{"formula": "β-Al0.5In0.25Ga1.25O3/β-Al1.5In0.5O3 on β-Ga2O3(001)", "xc": "an ML model of a dielectric-dependent hybrid + spin-orbit coupling", "remark": "this method failed a lab check", "band offset VBM(first layer) − VBM(second layer) [eV]": 0.34}
{"formula": "Ca0.5Pb0.5SnO3/CaSnO3 on SrZr0.25Ti0.75O3(001)", "xc": "an ML model of a dielectric-dependent hybrid + spin-orbit coupling", "remark": "this method failed a lab check", "band offset VBM(first layer) − VBM(second layer) [eV]": 1.53}